Rough figures, taken from calculations and perturbed at random

Crystal; Space group; Case; Theory; Remark; Result
h-BN; -; Al substituting for B neighboring a B-on-N antisite defect; approximate hybrid DFT (HSE06); -; transition level below conduction band (+2/+1) 4.9 eV
α-Al2O3; R-3c; Si on Al's site next to Zn on Al's site; approximate hybrid DFT (HSE06); "some electrons of Si_Al–Zn_Al(-4) may be the host's own; Si_Al–Zn_Al(-4) may not be converged; some electrons of Si_Al(-3) may be the host's own"; binding energy (positive if they attract) (Si_Al(-3) + Zn_Al(-1) → Si_Al–Zn_Al(-4)) -0.82 eV